formula & symmetry & method & bulk modulus B$_0$ [GPa] \\
\hline
Sc$_4$ZrIr$_5$ & #87 & ML-DFT (r2SCAN) & 183 \\
ordered K$_{0.875}$Rb$_{0.125}$Ga$_2$Bi$_2$ & #3 & ML-r2SCAN+rVV10 & 29.1 \\
La$_2$Ir$_4$Ga$_3$Pr & #115 & ML-DFT (r2SCAN) & 123 \\
TiTaGeCr$_3$ & #99 & ML-DFT (r2SCAN) & 184 \\
RhIr2Ga3 & P63/mmc & ML-DFT (r2SCAN) & 223 \\
FeInMoO6 & P21 & ML-r2SCAN+U & 162 \\
BiLa2SbO8 & Cmmm & ML-DFT (r2SCAN) & 140 \\
AgCaWReO$_8$ & #13 & ML-DFT (r2SCAN) & 62 \\